Estimated by a model fitted to DFT

P4/nmm WO3(001) on R-3 MgTiO3(01-12); ML-predicted r2SCAN+rVV10; work per unit area to separate the interface into two free surfaces: 0.77 J m⁻²
Fm-3m CaO(100) on P-4m2 Si3Ge(110) [diamond structure (100)]; ML-predicted r2SCAN+rVV10; work per unit area to separate the interface into two free surfaces: 1.22 J m⁻²
monoclinic Zn$_2$V$_2$O$_7$ (110)/rhombohedral Sr$_2$NBr (0001); ML-predicted r2SCAN+rVV10; work per unit area to separate the interface into two free surfaces: 0.33 J m⁻²
cubic LaCd (111)/hexagonal Ti$_3$AlC$_2$ (0001); ML-predicted r2SCAN+rVV10; work per unit area to separate the interface into two free surfaces: 2.58 J m⁻²
cubic Ni (111)/tetragonal ZrS (001); ML-predicted r2SCAN+rVV10; work per unit area to separate the interface into two free surfaces: 2.05 J m⁻²
interface between CuZn (110) and ZrSiO$_4$ (101); ML-predicted r2SCAN+rVV10 (remark: this method failed a lab check: a work of adhesion's change between two substrates); reversible work per unit area to separate the interface into two free surfaces: 1.19 J m⁻²
interface between Ag (001) and C-ended W$_2$C (110); ML-predicted r2SCAN+rVV10 (remark: this method has passed no lab check, and failed one on pairs that react); reversible work per unit area to separate the interface into two free surfaces: 2.17 J m⁻²
hexagonal MoS$_2$ (0001)/rhombohedral CsICl$_2$ (01$\bar{1}$2); ML-predicted r2SCAN+rVV10; work per unit area to separate the interface into two free surfaces: 0.21 J m⁻²
tetragonal NbGa$_3$ (001)/cubic Nb$_3$Pt (100); ML-predicted r2SCAN+rVV10; work per unit area to separate the interface into two free surfaces: 4.19 J m⁻²
Y(0001) on Al-ended Ta2AlC(0001) (211 MAX structure); ML-predicted r2SCAN+rVV10 (remark: this method has passed no lab check, and failed one on pairs that react); reversible work per unit area to separate the interface into two free surfaces: 2.96 J m⁻²
cubic Co (110)/orthorhombic Ni$_2$Ge (100); ML-predicted r2SCAN+rVV10; work per unit area to separate the interface into two free surfaces: 3.44 J m⁻²
cubic Cu (110)/tetragonal V$_3$B$_2$ (100); ML-predicted r2SCAN+rVV10; work per unit area to separate the interface into two free surfaces: 4.26 J m⁻²